Estimated by a model fitted to DFT

Compound & Method & Remark & Result \\
\hline
I4/mmm TiAl3(001) on Pnma CoB(210) & ML-r2SCAN+rVV10 & - & work of separation per unit area 4.46 J/m2 \\
Pt3Sn(111) on B-ended TaB2(0001) (aluminium diboride structure) & ML-r2SCAN+rVV10 & this method has passed no lab check, and failed one on pairs that react & interface separation energy 2.67 J/m2 \\
cubic AuZn (111) deposited on trigonal AgScSe$_{2}$ (10$\bar{1}$0) & ML-r2SCAN+rVV10 & this method failed a lab check: work of separation & work of separation per unit area 1.13 J/m2 \\
cubic TmMg (110) deposited on hexagonal Mg (0001) & ML-r2SCAN+rVV10 & - & work of separation per unit area 1.67 J/m2 \\
rutile-type IrO$_{2}$ (100) deposited on cubic ErNiSb (110) & ML-r2SCAN+rVV10 & this method failed a lab check: work of separation & work of separation per unit area 3.42 J/m2 \\
cubic ZrIr$_{3}$ (111) deposited on cubic SrPd$_{2}$ (111) & ML-r2SCAN+rVV10 & - & work of separation per unit area 3.14 J/m2 \\
trigonal Sc$_{2}$C (0001) deposited on orthorhombic Ni$_{2}$Si (001) & ML-r2SCAN+rVV10 & - & work of separation per unit area 3.68 J/m2 \\
Sb (0001)/V-terminated V$_{2}$AlC (0001) interface & ML-r2SCAN+rVV10 & this method has passed no lab check, and failed one on pairs that react & interface separation energy 2.22 J/m2 \\
cubic TmMg (100) deposited on cubic PbTe (100) & ML-r2SCAN+rVV10 & this method failed a lab check: work of separation & work of separation per unit area 1.85 J/m2 \\
hexagonal LaGa$_{2}$ (0001) deposited on β-BaB$_{2}$O$_{4}$ (11$\bar{2}$0) & ML-r2SCAN+rVV10 & this method failed a lab check: work of separation & work of separation per unit area 1.2 J/m2 \\
cubic Laves phase MgCu$_{2}$ (111) deposited on orthorhombic ScGe$_{2}$ (021) & ML-r2SCAN+rVV10 & - & work of separation per unit area 2.69 J/m2 \\
I4/mmm WSi2(110) on Fd-3m YRh2(111) & ML-r2SCAN+rVV10 & - & work of separation per unit area 3.62 J/m2 \\
tetragonal Pt$_{2}$Si (100) deposited on rhombohedral KHoS$_{2}$ (10$\bar{1}$4) & ML-r2SCAN+rVV10 & this method failed a lab check: work of separation & work of separation per unit area 1.11 J/m2 \\
cubic Mo$_{3}$Ga (111) deposited on rhombohedral NaYS$_{2}$ (0001) & ML-r2SCAN+rVV10 & this method failed a lab check: work of separation & work of separation per unit area 1.21 J/m2 \\
hexagonal HfB$_{2}$ (11$\bar{2}$0) deposited on orthorhombic SnWO$_{4}$ (010) & ML-r2SCAN+rVV10 & this method failed a lab check: work of separation & work of separation per unit area 1.67 J/m2 \\
Li(110) on CoSi(001) (FeSi structure) & ML-r2SCAN+rVV10 & this method has passed no lab check, and failed one on pairs that react & interface separation energy 2.26 J/m2 \\
full-Heusler Co$_{2}$FeAl (110) deposited on monoclinic NbSe$_{3}$ (001) & ML-r2SCAN+rVV10 & - & work of separation per unit area 1.87 J/m2 \\
Ce (111)/NaF (001) interface & ML-r2SCAN+rVV10 & this method failed a lab check: a work of adhesion's change between two substrates & interface separation energy 0.48 J/m2 \\
orthorhombic CaZrO$_{3}$ (001) deposited on tetragonal Ga$_{2}$AsP (100) [zincblende (110)] & ML-r2SCAN+rVV10 & - & work of separation per unit area 1.22 J/m2 \\
Fm-3m ZrC(100) on P-3m1 PtSe2(0001) & ML-r2SCAN+rVV10 & - & work of separation per unit area 0.88 J/m2 \\
Zr(0001) on RuO2(110) (rutile structure) & ML-r2SCAN+rVV10 & this method has passed no lab check, and failed one on pairs that react & interface separation energy 6.33 J/m2 \\
trigonal Sb$_{2}$Te (0001) deposited on tetragonal Hf$_{5}$Te$_{4}$ (110) & ML-r2SCAN+rVV10 & - & work of separation per unit area 0.57 J/m2 \\
cubic CuBr (110) deposited on cubic MgAl$_{2}$O$_{4}$ (100) & ML-r2SCAN+rVV10 & - & work of separation per unit area 0.65 J/m2 \\
C2/m MgV2O6(001) on R-3c RhF3(01-12) & ML-r2SCAN+rVV10 & - & work of separation per unit area 1.54 J/m2 \\